Estimated by a model fitted to DFT

Calculations on the I_O–Ta_Hf complex in ferroelectric orthorhombic hafnium oxide with surrogate HSE06 yield an E_bind ((I_O–Ta_Hf)′ formed from I_O′ + Ta_Hf×, > 0 is attractive) of 1.23 eV.